Surrogate-model predictions

| Compound | Symmetry | Case | Method | Remark | Result |
|---|---|---|---|---|---|
| SiC | P63mc | Sn_i(+1), 4H | ML-predicted r2SCAN | - | activation energy for migration 3.14 eV |
| ZnS | - | diffusing Li interstitials in charge state +1, zinc-blende | ML-HSE06 | - | migration barrier 0.58 eV |
| β-Si3N4 | - | substitutional magnesium on the silicon sublattice paired with yttrium on the silicon site | ML-estimated HSE06 | - | energy released by the reaction Mg_Si(0) + Y_Si(+1) → Mg_Si–Y_Si(+1) 1.4 eV |
| monoclinic ZrO2 | - | C-on-Zr substitution paired with C on the O sublattice at nearest-neighbour distance | estimated HSE06 | - | binding energy for C_O(-2) + C_Zr(-2) → C_O–C_Zr(-4) 1.22 eV |
| wurtzite GaN | - | Cu_i defect directly beside interstitial H | estimated HSE06 | - | neutral complex dissociation energy 2.01 eV |
| polar orthorhombic HfO2 | - | substitutional Te on the O site immediately neighbouring the Te-on-O substitution | estimated HSE06 | shallow levels aren't counted | location of ε(0/-2) above the valence band edge 5.48 eV |
| bulk 2H-WSe2 | - | O on the Se sublattice immediately neighbouring one F atom in an interstitial position | surrogate HSE06 | - | binding energy (positive if they attract) (O_Se(0) + F_i(-1) → O_Se–F_i(-1)) 0.27 eV |
| HfSiO4 | I41/amd | Al_Si-Na_Hf pair | ML-estimated HSE06 | - | charge-neutral pair binding energy 0.69 eV |
| zinc-blende AlAs | - | substitutional Sr on the Al sublattice next to an Al vacancy | estimated HSE06 | shallow levels aren't counted | position of the -3/-4 level above the VBM 1.95 eV |
| cuprite Cu2O | - | Ni on Cu's site next to interstitial Fe | ML-estimated HSE06 | shallow levels aren't counted | ε(0/-1) referenced to the valence band edge 2 eV |
| theta-Al2O3 | C2/m | Cl_i-Co_i pair | estimated HSE06 | shallow levels aren't counted | ε(+3/+2) − E_V 1.03 eV |
| wurtzite ZnO | - | nearest-neighbour configuration of an interstitial Be atom and F at a site normally held by O | ML-predicted HSE06 | - | binding energy evaluated at mid-gap -1.1 eV |
| rock-salt MgO | - | nearest-neighbour pair of a vacant Mg site and one In atom in place of a host Mg atom | estimated HSE06 | - | defect-pair binding energy for In_Mg(+1) + v_Mg(-2) → In_Mg–v_Mg(-1) 0.91 eV |
| Ni | - | As_Ni bound to a nearest-neighbour Ni vacancy, fcc | ML-r2SCAN | - | energy barrier for diffusion (excluding formation) 1.25 eV |
| hexagonal La2O3 | - | Cu interstitial, q = -1 | ML-estimated HSE06 | - | energy barrier for diffusion (excluding formation) 0.79 eV |
| diamond cubic Si | - | first-neighbour pair formed by one Cl atom in an interstitial position and one H atom in place of a host Si atom | surrogate HSE06 | - | binding energy (positive if they attract) (H_Si(-1) + Cl_i(+1) → H_Si–Cl_i(0)) 1.55 eV |
| beta-Ga2O3 | C2/m | N_O substitutional defect in the first coordination shell of C on the Ga sublattice | ML-predicted HSE06 | - | charge-conserving binding energy for C_Ga(+1) + N_O(+1) → C_Ga–N_O(+2) 0.94 eV |
| Hf0.5Zr0.5O2 in hafnia's polar orthorhombic form, with Hf and Zr in alternate (001) planes | - | Y_Hf-F_i complex | estimated HSE06 | shallow levels aren't counted | (-1/-2) level measured from the valence band maximum 1.36 eV |
| rutile TiO2 | P42/mnm | W on Ti's site next to a vacancy of Ti | ML-estimated HSE06 | shallow levels aren't counted | energy of the +2/-2 transition below the conduction band bottom 2.45 eV |
| cubic BN | - | substitutional Ge on the B site and a vacancy on the N sublattice side by side | ML-estimated HSE06 | shallow levels aren't counted | ε(+2/+1) above the valence band maximum 2.57 eV |
| TiN | - | He(i), rock-salt | ML-estimated r2SCAN | - | diffusion barrier 0.82 eV |
| SiGe, ordered as zinc blende (the real alloy is random) | - | nearest-neighbour configuration of an extra Si atom between lattice sites and substitutional Pd on the Si site | ML-estimated HSE06 | - | neutral complex dissociation energy 1.61 eV |
| C-type Sc2O3 | - | Fe interstitial paired with W on the Sc sublattice at nearest-neighbour distance | surrogate HSE06 | shallow levels aren't counted | +4/+3 ionization level above the VBM 1.91 eV |
| zinc-blende InP | F-43m | nearest-neighbour pair of interstitial H and W at a site normally held by In | estimated HSE06 | - | binding energy of the neutral pair 1.1 eV |